Estimates, from a fitted model

# ML-estimated elastic constant C11 [GPa]; ML-estimated volume per atom [Å³]; ML-estimated Debye temperature [K]; ML-estimated room-temperature thermal conductivity [W/(cm K)]
Zr<sub>2</sub>HoB<sub>2</sub>C (space group I4/mmm): 323 14.5 467 0.25
InFSe4: 36.9 25 170 0.011
As<sub>13</sub>Mo<sub>3</sub>Sc<sub>9</sub>: 181 18.7 367 0.062
Sn<sub>4</sub>IrReGe<sub>2</sub>: 176 20 244 0.10
CuH<sub>2</sub>: 94 7.4 412 0.059
Mo<sub>5</sub>GeB<sub>2</sub>: 460 12.7 484 0.22
Na7In13: 44.4 26 184 0.23
Ba5Sr4In8O21: 156 16.0 324 0.020
Zr0.99La0.01O2 (space group P42/nmc): 393 11.3 512 0.054
PRh<sub>3</sub>: 334 13.3 336 0.16
Ag<sub>0.72</sub>Au<sub>0.28</sub>: 149 17.0 212 3.0
SeF<sub>4</sub> (selenium(IV) fluoride): 15.0 15.7 184 0.013
Na5CrCl3O13: 41.8 14.0 314 0.014
Hf<sub>0.736</sub>Zr<sub>0.184</sub>Se: 191 19.7 314 0.026
Ni5GeB2: 300 9.9 425 0.19
Mg<sub>0.99</sub>Mn<sub>0.01</sub>O<sub>2</sub>H<sub>2</sub>: 159 8.2 576 0.16